ML estimates (not simulated directly)

GaN with an a-InO1.09N0.27 overlayer
functional: ML-r2SCAN with hybrid band edges
remark: a learned potential made the glass; this method failed a lab check
conduction-band edge of the insulator above that of the semiconductor: -1.6 eV

4H-SiC with an a-Tm0.9Ga0.1O1.5 overlayer
functional: ML-r2SCAN with hybrid band edges
remark: a learned potential made the glass; this method failed a lab check; 4f levels left out
conduction-band edge of the insulator above that of the semiconductor: 0.0 eV

4H-SiC with an a-Sc0.8Nd0.2O1.29P0.14 overlayer
functional: ML-r2SCAN with hybrid band edges
remark: a learned potential made the glass; this method failed a lab check; 4f levels left out
conduction-band edge of the insulator above that of the semiconductor: 0.6 eV

amorphous Ta0.6La0.4O2.1 on Si
functional: ML-r2SCAN with hybrid band edges
remark: a learned potential made the glass; this method failed a lab check
conduction-band edge of the insulator above that of the semiconductor: 1.3 eV

GaAs with an a-In0.6Ta0.4O1.9 overlayer
functional: ML-r2SCAN with hybrid band edges
remark: a learned potential made the glass; this method failed a lab check
conduction-band edge of the insulator above that of the semiconductor: 0.1 eV

4H-SiC with an a-Hf0.6Sc0.4O1.8 overlayer
functional: ML-r2SCAN with hybrid band edges
remark: a learned potential made the glass; this method failed a lab check
conduction-band edge of the insulator above that of the semiconductor: 0.8 eV

amorphous Be0.9Ti0.1O1.1 on InAs
functional: ML-r2SCAN with hybrid band edges
remark: a learned potential made the glass; this method failed a lab check
conduction-band edge of the insulator above that of the semiconductor: 3.5 eV

WS2 monolayer with an a-LaO0.33N0.78 overlayer
functional: ML-r2SCAN with hybrid band edges
remark: a learned potential made the glass; this method failed a lab check
conduction-band edge of the insulator above that of the semiconductor: 1.5 eV

amorphous Tb0.9Ta0.1O1.37N0.15 on Si
functional: ML-r2SCAN with hybrid band edges
remark: a learned potential made the glass; this method failed a lab check; 4f levels left out
conduction-band edge of the insulator above that of the semiconductor: 1.5 eV

4H-SiC with an a-Ta0.5Tb0.5O1.71N0.19 overlayer
functional: ML-r2SCAN with hybrid band edges
remark: a learned potential made the glass; this method failed a lab check; 4f levels left out
conduction-band edge of the insulator above that of the semiconductor: 0.1 eV

SiGe with an a-Mg0.6Lu0.4O1.2 overlayer
functional: ML-r2SCAN with hybrid band edges
remark: a learned potential made the glass; this method failed a lab check
conduction-band edge of the insulator above that of the semiconductor: 2.0 eV

MoS2 monolayer with an a-AlLuO3 overlayer
functional: ML-r2SCAN with hybrid band edges
remark: a learned potential made the glass; this method failed a lab check
conduction-band edge of the insulator above that of the semiconductor: 2.9 eV

amorphous DyYO4 on GaN
functional: ML-r2SCAN with hybrid band edges
remark: a learned potential made the glass; this method failed a lab check; 4f levels left out
conduction-band edge of the insulator above that of the semiconductor: 1.5 eV

amorphous Tb0.7P0.3O1.1N0.47 on GaN
functional: ML-r2SCAN with hybrid band edges
remark: a learned potential made the glass; this method failed a lab check; 4f levels left out
conduction-band edge of the insulator above that of the semiconductor: 2.0 eV

MoS2 monolayer with an a-P0.5Sc0.5O1.22N0.52 overlayer
functional: ML-r2SCAN with hybrid band edges
remark: a learned potential made the glass; this method failed a lab check
conduction-band edge of the insulator above that of the semiconductor: 2.5 eV

amorphous Sn0.9Al0.1O1.95 on GaN
functional: ML-r2SCAN with hybrid band edges
remark: a learned potential made the glass; this method failed a lab check
conduction-band edge of the insulator above that of the semiconductor: -1.0 eV

MoSe2 monolayer with an a-Sc0.8Zn0.2O1.4 overlayer
functional: ML-r2SCAN with hybrid band edges
remark: a learned potential made the glass; this method failed a lab check
conduction-band edge of the insulator above that of the semiconductor: 2.3 eV

WSe2 monolayer with an a-Si0.6Pr0.4O1.8 overlayer
functional: ML-r2SCAN with hybrid band edges
remark: a learned potential made the glass; this method failed a lab check; 4f levels left out
conduction-band edge of the insulator above that of the semiconductor: 2.2 eV

3C-SiC with an a-B0.6Sm0.4O1.5 overlayer
functional: ML-r2SCAN with hybrid band edges
remark: a learned potential made the glass; this method failed a lab check; 4f levels left out
conduction-band edge of the insulator above that of the semiconductor: 3.4 eV

Ge with an a-Nb0.7Ba0.3O2.05 overlayer
functional: ML-r2SCAN with hybrid band edges
remark: a learned potential made the glass; this method failed a lab check
conduction-band edge of the insulator above that of the semiconductor: 1.7 eV

InGaAs2 with an a-Nb0.7Si0.3O2.35 overlayer
functional: ML-r2SCAN with hybrid band edges
remark: a learned potential made the glass; this method failed a lab check
conduction-band edge of the insulator above that of the semiconductor: 1.6 eV

SiGe with an a-Sc2Sr2O5 overlayer
functional: ML-r2SCAN with hybrid band edges
remark: a learned potential made the glass; this method failed a lab check
conduction-band edge of the insulator above that of the semiconductor: 1.9 eV

amorphous TiO2 on Ga2AsSb
functional: ML-r2SCAN with hybrid band edges, after melting in r2SCAN
remark: this method failed a lab check
conduction-band edge of the insulator above that of the semiconductor: 1.0 eV

amorphous Ge0.6Ta0.4O1.6 on 4H-SiC
functional: ML-r2SCAN with hybrid band edges
remark: a learned potential made the glass; this method failed a lab check
conduction-band edge of the insulator above that of the semiconductor: 0.5 eV

amorphous Ti0.7Lu0.3O1.13N0.48 on GaN
functional: ML-r2SCAN with hybrid band edges
remark: a learned potential made the glass; this method failed a lab check
conduction-band edge of the insulator above that of the semiconductor: 0.3 eV

amorphous Nb2O5 on InAs
functional: ML-r2SCAN with hybrid band edges
remark: a learned potential made the glass; this method failed a lab check
conduction-band edge of the insulator above that of the semiconductor: 2.0 eV

GaN with an a-Ca0.7Ti0.3O1.3 overlayer
functional: ML-r2SCAN with hybrid band edges
remark: a learned potential made the glass; this method failed a lab check
conduction-band edge of the insulator above that of the semiconductor: 1.6 eV

GaAs with an a-Sr2N2O7 overlayer
functional: ML-r2SCAN with hybrid band edges, after melting in r2SCAN
remark: this method failed a lab check
conduction-band edge of the insulator above that of the semiconductor: 1.7 eV

4H-SiC with an a-Lu0.8Hf0.2O1.6 overlayer
functional: ML-r2SCAN with hybrid band edges
remark: a learned potential made the glass; this method failed a lab check
conduction-band edge of the insulator above that of the semiconductor: 0.2 eV

GaN with an a-Si0.9Dy0.1O1.95 overlayer
functional: ML-r2SCAN with hybrid band edges
remark: a learned potential made the glass; this method failed a lab check; 4f levels left out
conduction-band edge of the insulator above that of the semiconductor: 3.8 eV

WSe2 monolayer with an a-P0.8Ta0.2O1.03N0.44 overlayer
functional: ML-r2SCAN with hybrid band edges
remark: a learned potential made the glass; this method failed a lab check
conduction-band edge of the insulator above that of the semiconductor: 1.1 eV

amorphous Y2Zn2O5 on GaN
functional: ML-r2SCAN with hybrid band edges
remark: a learned potential made the glass; this method failed a lab check
conduction-band edge of the insulator above that of the semiconductor: 0.4 eV